crystal  symmetry  functional  remark  result
a-Al2O3 with a Sb3Ru metal gate  -  ML-r2SCAN meta-GGA  a learned potential made the glass  unrelaxed Wad 0.16 J m⁻²
La2Sc2CGe2  I4/mmm  ML-r2SCAN+rVV10  -  heat of formation -0.94 eV/atom
Si2TeO3  P21/c  ML-HSE06 hybrid DFT  -  predicted energy gap 3.60 eV
a-SiO2/a-HfO2 (oxide layer: 50% Gd + 50% Y)  -  ML-r2SCAN meta-GGA  a learned potential made the glass; this method failed a lab check; the HfO2 is largely crystalline  threshold voltage shift ΔVth -0.425 V
(103) NbPtAl surface  Imma  ML-r2SCAN meta-GGA  -  E_surf 2.35 J m⁻²
HAlTiGeO6  P1  ML-r2SCAN meta-GGA  -  electronic part of the relative permittivity at the r²SCAN level 4.00
Au(001) on MgWO4(010) (wolframite type)  -  ML-r2SCAN+rVV10 with HSE06 band edges  -  Schottky barrier to the conduction band 1.54 eV
Al0.125Ga0.875N/Mg0.125Zn0.875O on AlN(0001)  -  ML-HSE06 + spin-orbit coupling  this method failed a lab check  ΔEv (Al0.125Ga0.875N relative to Mg0.125Zn0.875O) -0.11 eV
junction between KNbO3 and La0.5Y0.5Ga0.5Sc0.5O3 grown on KNbO3(001)  -  an ML model of a dielectric-dependent hybrid + spin-orbit coupling  this method failed a lab check  ΔEc (La0.5Y0.5Ga0.5Sc0.5O3 relative to KNbO3) 3.54 eV
amorphous Ni43P24Si18Cu15  -  ML-r2SCAN meta-GGA  a learned potential made the glass; the modulus is about 15% above a fully relaxed glass's  modulus of elasticity in tension 123 GPa
amorphous Te32Zr9Fe59  -  ML-r2SCAN meta-GGA  a learned potential made the glass  static dielectric constant 17.9
(101) Mg5Pt4In surface  P4/mmm  ML-r2SCAN meta-GGA  -  E_surf 1.25 J m⁻²